β-Al₀.₇₅In₀.₂₅GaO₃/β-Al₀.₅In₀.₅GaO₃ heterojunction grown on β-Al₀.₅Ga₁.₅O₃(001) / an ML model of a dielectric-dependent hybrid with spin–orbit coupling (remark: this method failed a lab check) / valence band offset of the first layer with respect to the second layer -0.29 eV
Cu₄Ge₄Pt₅ in I4/m / ML-r2SCAN / ωp 4.17 eV
dipotassium diselenide in P6̄2m, Ir incorporated on the Se sublattice / ML-r²SCAN+rVV10 with HSE06 band edges (remark: further charges may be stable) / trap level Et − Ev (+1/0) 0.73 eV
In₂LaPt in Cmcm, (041)-oriented surface / ML-r2SCAN / E_vac − EF 3.44 eV
MgNb2O6 in Pnma / ML-HSE06, on the structure from r²SCAN / high-frequency dielectric constant (HSE06) 4.51
AlInO₅Sr₂ in R3̄, diffusion of interstitial Sr, ion charge: 2, path: the easiest / ML-HSE06 on a learned potential's paths / migration energy 0.48 eV
CaInYZn₂ in Cmmm / ML-r2SCAN / ωp 4.21 eV
O₆RuSr₃ in P2₁/c / ML-r2SCAN (remark: without LO-TO splitting) / highest phonon wavenumber at q = 0 (without LO–TO splitting) 700 cm⁻¹